Rough figures, taken from calculations and perturbed at random.

Turning to Mg on Ti's site next to Na on Sr's site in tetragonal SrTiO3 (I4/mcm) (remark: sensitive to the host's soft mode; the perfect host can distort, which the reference lacks), the approximate HSE06 hybrid DFT binding energy (positive if they attract) (Fermi level at mid-gap) amounts to about 0.01 eV.
Applied to vacancy-mediated Cl diffusion on the O sublattice in monoclinic Al₂O₃ (C2/m, no. 12, θ-phase, q=+3), approximate r2SCAN meta-GGA gives the migration barrier (along [0 1 0]) as about 2.33 eV.
Q: What is the approximate HSE06 hybrid DFT binding energy (positive if they attract) (between neutral defects) for V(Al)-Zn(Al) in corundum (Al₂O₃) (remark: Zn_Al–v_Al(0) can rearrange into a lower defect; Zn_Al–v_Al can rearrange into a lower defect; v_Al can rearrange into a lower defect)? A: 1.07 eV.
For the transition level below conduction band (+1/0) for Ti(Al)-Si(Al) in α-Al₂O₃, the approximate HSE06 hybrid DFT value is 2.36 eV.
With exchange and correlation described by approximate PBE0, the binding energy (positive if they attract) (C_O(0) + P_Si(+1) → C_O–P_Si(+1)) for C on O's site next to P on Si's site in α-quartz SiO2 (P3221) is 0.7 eV.
System: Cᵢ-Cᵢ in diamond (C); functional: approximate HSE06 hybrid DFT; binding energy (positive if they attract) (between neutral defects): about 6.7 eV.
Method: approximate r2SCAN meta-GGA; property: energy relative to the main interface site (as an interstitial, in the interior of Si0.25Ge0.75); structure: the Ge/Si₀.₂₅Ge₀.₇₅(001) heterojunction with Cl incorporated interstitially at the interface (1.59×10¹⁴ cm⁻²) (remark: another sort of site lies lower; the alloy is an ordered stand-in); value: about 0.00 eV.
Result for Fᵢ-Hf(Zr) in m-ZrO₂ (remark: Hf_Zr–F_i can rearrange into a lower defect), approximate PBE0 level, transition level above valence band (0/-1): 1.6 eV.
The table lists the approximate HSE06 hybrid DFT segregation energy (from the interior of In0.5Al0.5As) for substitutional Se on the As site at the In₀.₅Al₀.₅As/In₀.₅Ga₀.₅As(001) interface (1.44×10¹⁴ cm⁻²) as about -0.02 eV.
With the approximate r2SCAN meta-GGA functional, the segregation energy (from the interior of Si0.75Ge0.25) for Br as an interstitial at the interface of Si on Si0.75Ge0.25(001) (0.83×10¹⁴ per cm²) (remark: the alloy is an ordered stand-in) works out to -0.02 eV.
